Estimates, from a fitted model

# ML-estimated volume modulus [GPa]; ML-estimated formation enthalpy [eV/atom]; ML-estimated melting temperature [kelvin]
Sn3As4 is 48.1 -0.10 735
Yb0.4Mo0.6 [Im-3m, No. 229] is 119 0.02 1641
Au0.58Pd0.42Te2 is 49.8 -0.15 938
FeBrO is 32.6 -1.3 1016
KTi(GeS3)2 is 26.1 -1.0 1040
InSmS2O is 87 -2.0 1530
Sr3Cr2Zr3O12 is 159 -3.3 2553
Ga3Fe4Ba2H3S14 is 39.4 -1.0 1158
PtCu4Er4O12 is 151 -2.3 1809
CdHF is 39.9 -1.2 582
Pt3Li2Cs6I20 is 13.1 -1.0 733
Li2Cd3CS6 is 38.1 -0.79 1075
Ca4OBr6 is 29.3 -2.5 1039
Hf2CuSe4 is 81 -1.2 1645
Ti2HfS6 is 42.0 -1.5 1446
Dy3P4Pd7 [C2/m, No. 12] is 137 -1.1 1579